Every entry in this file is a machine-learned estimate of what the listed functional would return, not a calculated or measured result. Some random noise has been added.

As for the ZrC (rock salt)/Si(110) interface with substitutional In on the Si site (remark: an idealized interface), the segregation energy (dopant energy at the best interface site minus that inside the semiconductor) with ML-predicted DFT-r2SCAN comes out at -1.0 eV.
The ML-predicted DFT-HSE06 data give the binding energy of the complex (neutral pair from neutral constituents, positive = bound) for the H_i–B_Si pair in zinc blende GeSi (F-43m, an ordered alloy) as 2.09 eV.
For a pair made of Si on the W site and a W interstitial in 2H-tungsten disulfide, ML-predicted DFT-HSE06 gives the binding energy (positive if they attract) (between neutral defects) as 2.52 eV.
For the E$_{bind}$ (isolated defects minus complex) for neutral defects of a complex of a bromine substitutional on germanium and an interstitial aluminum atom ($\mathrm{Br_{Ge}}$–$\mathrm{Al_{i}}$) in zinc blende SiGe (an ordered alloy), ML-predicted DFT-HSE06 yields about 2.77 eV.
In the case of the Na-Co pair (Na_i–Co_Be) in bromellite (beryllia), the E_bind for neutral pair from neutral constituents (positive if bound) from ML-predicted DFT-HSE06 is about 2.5 eV.
The ML-predicted DFT-r2SCAN value of the bulk-to-interface segregation energy for the SrSi/Si(110) heterointerface hosting a single In atom replacing Si (remark: an idealized interface) is -1.7 eV.
